(110) Pt<sub>6</sub>Ag<sub>5</sub> surface [C2/m] / ML-r2SCAN meta-GGA / surface energy γ: 1.4 J m-2
YCdSeClO4 [Cc], Cl and O on each other's sites, charge: 0 / ML-r2SCAN meta-GGA / site-exchange energy for two neighboring atoms: 2.4 eV